# Output of a DFT surrogate for possibly hypothetical materials

ZrCu (P4/nmm) by ML-r2SCAN, quasi-harmonic to first order => r²SCAN orientation-averaged coefficient of linear thermal expansion at room temperature 10.0 ppm/°C
Ta2Au (P-62c) by ML-r²SCAN => mean linear CTE at room temperature 7.3 ppm/°C
Li3Nb12O31 (Pm) by ML-r2SCAN, quasi-harmonic to first order => r²SCAN orientation-averaged coefficient of linear thermal expansion at room temperature 6.0 ppm/°C
Y5Se6 (R32) by ML-r2SCAN, quasi-harmonic to first order => r²SCAN orientation-averaged coefficient of linear thermal expansion at room temperature 11.6 ppm/°C
Gd3AlO6 (Cmc21) by ML-r²SCAN => mean linear CTE at room temperature 8.4 ppm/°C
Bi6Sn2Sc12TeSe3 (Immm) by ML-r2SCAN, quasi-harmonic to first order => r²SCAN orientation-averaged coefficient of linear thermal expansion at room temperature 13.0 ppm/°C
RbGe3P3 (Pmc21) by ML-r2SCAN+rVV10 => mean linear CTE at room temperature 13.4 ppm/°C
Co14NiGe (Cc) by ML-r2SCAN, quasi-harmonic to first order => r²SCAN orientation-averaged coefficient of linear thermal expansion at room temperature 12.2 ppm/°C
Al2SiTe (I-42d) by ML-r2SCAN, quasi-harmonic to first order => r²SCAN orientation-averaged coefficient of linear thermal expansion at room temperature 5.6 ppm/°C
SnTi5Ac2BaO15 (R3m) by ML-r2SCAN, quasi-harmonic to first order => r²SCAN orientation-averaged coefficient of linear thermal expansion at room temperature 9.8 ppm/°C
Hf3MgP8 (P6/mmm) by ML-r2SCAN, quasi-harmonic to first order => r²SCAN orientation-averaged coefficient of linear thermal expansion at room temperature 9.8 ppm/°C
Y5SiGe2 (Cm) by ML-r²SCAN => mean linear CTE at room temperature 10.4 ppm/°C
Hf6ScN9 (P-31m) by ML-r2SCAN, quasi-harmonic to first order => r²SCAN orientation-averaged coefficient of linear thermal expansion at room temperature 6.9 ppm/°C
Pd2Zr3KSe3O18 (Pmmm) by ML-r²SCAN => mean linear CTE at room temperature 5.7 ppm/°C
MnFeV2Si (R3m) by ML-r2SCAN, quasi-harmonic to first order => r²SCAN orientation-averaged coefficient of linear thermal expansion at room temperature 8.1 ppm/°C
Sn2MnY6 (P-62m) by ML-r2SCAN, quasi-harmonic to first order => r²SCAN orientation-averaged coefficient of linear thermal expansion at room temperature 11.4 ppm/°C
Mg7InCo7Cu7 (Amm2) by ML-r2SCAN, quasi-harmonic to first order => r²SCAN orientation-averaged coefficient of linear thermal expansion at room temperature 15.2 ppm/°C
Th2Sc4YCsN8 (R-3m) by ML-r2SCAN, quasi-harmonic to first order => r²SCAN orientation-averaged coefficient of linear thermal expansion at room temperature 10.1 ppm/°C
B2WO6 (I41/acd) by ML-r²SCAN => mean linear CTE at room temperature 6.8 ppm/°C
Be3Zn3Si2Ir8 (R-3m) by ML-r2SCAN, quasi-harmonic to first order => r²SCAN orientation-averaged coefficient of linear thermal expansion at room temperature 7.8 ppm/°C
Al2CoTm (Amm2) by ML-r2SCAN, quasi-harmonic to first order => r²SCAN orientation-averaged coefficient of linear thermal expansion at room temperature 10.7 ppm/°C
spinel Rh2ZnO4 by ML-r2SCAN, quasi-harmonic to first order => r²SCAN orientation-averaged coefficient of linear thermal expansion at room temperature 5.1 ppm/°C
LaCu14Si4Ge2 (P4bm) by ML-r2SCAN, quasi-harmonic to first order => r²SCAN orientation-averaged coefficient of linear thermal expansion at room temperature 15.1 ppm/°C
UPr4N5 (I4/m) by ML-r2SCAN, quasi-harmonic to first order => r²SCAN orientation-averaged coefficient of linear thermal expansion at room temperature 8.4 ppm/°C
La4TaIr (P4/mmm) by ML-r2SCAN, quasi-harmonic to first order => r²SCAN orientation-averaged coefficient of linear thermal expansion at room temperature 9.6 ppm/°C
Sc2Zn3Ga3BiS12 (P4122) by ML-r2SCAN, quasi-harmonic to first order => r²SCAN orientation-averaged coefficient of linear thermal expansion at room temperature 8.6 ppm/°C
IrGaBa2O2 (P4/nmm) by ML-r²SCAN => mean linear CTE at room temperature 12.0 ppm/°C
Ti2V5B7Ru2 (Cmcm) by ML-r2SCAN, quasi-harmonic to first order => r²SCAN orientation-averaged coefficient of linear thermal expansion at room temperature 5.8 ppm/°C
Fe15Bi8P12Pd3Pt2 (Cmcm) by ML-r2SCAN, quasi-harmonic to first order => r²SCAN orientation-averaged coefficient of linear thermal expansion at room temperature 12.8 ppm/°C
VCr2AlS6 (R3) by ML-r2SCAN, quasi-harmonic to first order => r²SCAN orientation-averaged coefficient of linear thermal expansion at room temperature 8.7 ppm/°C
MnNiCaO4 (Pmc21) by ML-r2SCAN+U => mean linear CTE at room temperature 8.8 ppm/°C
AlRhO3 (Cmc21) by ML-r2SCAN, quasi-harmonic to first order => r²SCAN orientation-averaged coefficient of linear thermal expansion at room temperature 4.3 ppm/°C